# Learned estimates of DFT results for known or invented materials (not simulated directly)

Crystal & Symmetry & System & Functional & Result \\
\hline
tetragonal Ti$_4$AuZn & P4/mmm, #123 & (112) surface plane & ML-DFT (r2SCAN) & adsorption energy of NH3 by r2SCAN -1.3 eV \\
orthorhombic Sc$_3$RhZn & Cmcm, #63 & (011) surface plane & an ML model of the study of adsorption in HSE06+D4 (starting from r²SCAN's structures) & adsorption energy of S by HSE06+D4 -3.8 eV \\
monoclinic Sc$_2$PdSi & P2$_1$/m, #11 & (100) surface plane & ML-RPBE & adsorption energy of S by RPBE -2.7 eV \\
orthorhombic Y$_4$GeSiC & Cmcm, #63 & (112) surface plane & ML-RPBE & adsorption energy of N by RPBE -1.5 eV \\